Predictions of a model fitted to DFT for possibly hypothetical materials (not simulated directly):

ML-hybrid DFT (HSE06) run on Be2Ge2N3P [C2, No. 5], O replacing P (O(P)) (remark: further charges may be stable) finished: transition level above valence band (0/-1) = 2.06 eV
ML-hybrid DFT (HSE06) run on SrAl2O4 [P6322], O vacancy (remark: further charges may be stable) finished: transition level above valence band (0/-1) = 5.91 eV
ML-r2SCAN+rVV10 with HSE06 band edges run on CdGa2Te4 (cadmium gallium telluride) [I-4, No. 82], Te vacancy (V(Te)) (remark: further charges may be stable) finished: transition level above valence band (0/-1) = 1.24 eV
ML-hybrid DFT (HSE06) run on BeSnAsP [I2_12_12_1, No. 24], Sb replacing Sn (Sb(Sn)) (remark: further charges may be stable) finished: transition level above valence band (0/-1) = 1.35 eV
ML-r2SCAN with HSE06 band edges run on BaHf15O31 [P1, No. 1], O vacancy (V(O)) (remark: further charges may be stable) finished: transition level above valence band (0/-1) = 5.06 eV
ML-r2SCAN+rVV10 with HSE06 band edges run on Y2H2C5Se2S3 [Pm], H on S's site (remark: further charges may be stable) finished: transition level above valence band (0/-1) = 1.05 eV
ML-DD-RSH-CAM run on Ca3AlP3 [P6_3/m, No. 176], P vacancy (V(P)) (remark: further charges may be stable) finished: transition level above valence band (0/-1) = 2.06 eV
ML-hybrid DFT (HSE06) run on NaHf2(AsO4)3 [R-3c], Nb on Hf's site (remark: further charges may be stable) finished: transition level above valence band (0/-1) = 4.39 eV
ML-r2SCAN with HSE06 band edges run on MgZnTe2 [P-4m2], Te on Zn's site (remark: further charges may be stable) finished: transition level above valence band (0/-1) = 1.64 eV
ML-r2SCAN with HSE06 band edges run on Sr3(PO4)2 (strontium orthophosphate) [R-3m, No. 166], C replacing O (C(O)) (remark: further charges may be stable) finished: transition level above valence band (0/-1) = 4.21 eV
ML-DD-RSH-CAM run on Ga2SnS [I-42d, No. 122], vanadium replacing Ga (remark: further charges may be stable) finished: transition level above valence band (0/-1) = 0.92 eV
ML-r2SCAN with HSE06 band edges run on Mg2TiO4 (dimagnesium titanate) [P4_122, No. 91], Li replacing Mg (Li(Mg)) (remark: further charges may be stable) finished: transition level above valence band (0/-1) = 1.21 eV
ML-hybrid DFT (HSE06) run on zinc orthosilicate-II, N replacing O (N(O)) (remark: further charges may be stable) finished: transition level above valence band (0/-1) = 2.99 eV
ML-r2SCAN with HSE06 band edges run on AuAsO4 [C2/c], Sn on As's site (remark: further charges may be stable) finished: transition level above valence band (0/-1) = 1.58 eV
ML-r2SCAN with HSE06 band edges run on FeOF (iron(III) oxyfluoride) [R-3m, No. 166], O vacancy (V(O)) (remark: further charges may be stable) finished: transition level above valence band (0/-1) = 3.30 eV
ML-hybrid DFT (HSE06) run on RbBSe3 [P2_1/c, No. 14], F replacing Se (F(Se)) (remark: further charges may be stable) finished: transition level above valence band (0/-1) = 1.02 eV